Approximate values from a learned model for possibly hypothetical materials.

With ML-r²SCAN with HSE06 band edges, we obtain for a TiIr$_{3}$/β-Ga$_{2}$O$_{3}$(001) Schottky junction (remark: this method failed a lab check) an electron Schottky barrier of 0.36 eV.
With an ML model of a dielectric-dependent hybrid + SOC, we obtain for the interface of KNbO$_{3}$ with Ca$_{0.5}$Sr$_{0.5}$ZrO$_{3}$, pseudomorphic on BaSnO$_{3}$(001) (remark: this method failed a lab check) a conduction band step from KNbO$_{3}$ to Sr$_{0.5}$Ca$_{0.5}$ZrO$_{3}$ of 2.55 eV.
With ML-r²SCAN+rVV10 with HSE06 band edges, we obtain for a Ge self-interstitial ($\mathrm{Ge_{i}}$) in GeTe in F$\bar{4}$3m (remark: further charges may be stable) a (0/+) donor level above the valence band of 0.28 eV.
With ML-HSE, we obtain for Pb$_{6}$Sn$_{2}$Se$_{3}$N$_{4}$F$_{14}$ in P1 a predicted energy band gap of 3.15 eV.
Calculations on Sn$_{2}$KI$_{3}$ in I4/mmm with ML-r²SCAN+rVV10 yield an electron effective mass m* of 0.214 mₑ.
With ML-r²SCAN, we obtain for C and S on each other's sites in Al8SnTeC2S8 in P-1 (charge: 0) a formation energy of a pair of neighbouring anti-site defects of 1.95 eV.
With ML-r²SCAN with HSE06 band edges, we obtain for a thorium-on-barium substitution in Zn₂BaO₃ in Immm (remark: further charges may be stable) a (0/+) donor level above the valence band of 3.12 eV.
With ML-r²SCAN, we obtain for Sn$_{2}$PtY$_{2}$ in C2/m a plasma energy of 2.72 eV.
Calculations on P63/mmc Cr2AlC(0001) on I4/mmm In(101) with ML-r²SCAN+rVV10 (remark: this method failed a lab check) yield an interfacial work of separation of 3.13 J/m2.
With ML-HSE, we obtain for CoN in Pnma a predicted energy band gap of 0.00 eV.
With ML-r²SCAN, we obtain for Cd$_{3}$Sc$_{4}$Zr$_{6}$CO$_{8}$ in Cmmm an E$_{form}$ of -2.36 eV/atom.
With ML-r²SCAN+rVV10, we obtain for amorphous Ba75In12Ga9Hf4 oxide (remark: a learned potential made the glass) a Young's modulus (Y) of 45.6 GPa.